Crystal	Symmetry	System	Theory	Remark	Result
Si0.875Ge0.125/Si0.59375Ge0.40625 interface, strained to Si0.75Ge0.25 (001)	-	-	ML-HSE06 + spin-orbit coupling	this method failed a lab check	electron barrier from the first layer into the second 0.20 eV
Ca2HgZnS4(100)	I-4	from the bulk band edges	ML-hybrid DFT (HSE06)	-	ionization potential 6.70 eV
Sr5SiSb2	Pnma	Sr and Si on each other's sites, charge: 0	ML-DFT (r2SCAN)	-	energy to exchange two nearby atoms 4.51 eV
aluminum yttrium scandium silicon oxide glass (Y/(Al+Y+Sc+Si) = 0.31, Sc/(Al+Y+Sc+Si) = 0.12, Si/(Al+Y+Sc+Si) = 0.1)	-	-	ML-hybrid DFT (HSE06)	a learned potential made the glass	estimated gap with tail states 5.39 eV
Ta3V5FeRu	P21/m	-	ML-DFT (r2SCAN)	-	estimated band gap 0.00 eV
glassy Cu-Ti-Al (28 at.% Ti and 11 at.% Al, balance Cu)	-	-	ML-DFT (r2SCAN)	a learned potential made the glass	density 6.74 g/cm³
CdZn7Se8	F-43m	Na atom occupying a Cd lattice site, growth conditions most conducive to defect formation	ML-r2SCAN with HSE06 band edges	further charges may be stable	formation energy with Fermi level in mid gap 0.52 eV
LaAlAgBi2Te5	P21/c	-	ML-hybrid DFT (HSE06)	-	estimated band gap 0.24 eV